Surrogate-model predictions

| Compound | System | Theory | Migration barrier [eV] |
|---|---|---|---|
| zinc-blende InP | lutetium hopping between interstitial positions, q=+3 | estimated r2SCAN | 1.65 |